Estimates, from a fitted model

Property summary for Tl$_3$SbSe$_3$ [#160]: ML-estimated static dielectric constant, 30.1.
By comparison, the ML-estimated lattice thermal conductivity of LiRh6P4 is 1.0 W m⁻¹ K⁻¹.
At ambient conditions the ML-estimated coefficient of thermal conductivity of Ba$_4$Hf$_3$S$_{10}$ is 0.9 W/(m K).
Slide 4: MoH$_5$CSF$_5$ at a glance
ML-estimated average atomic volume: 11.01 Å³/atom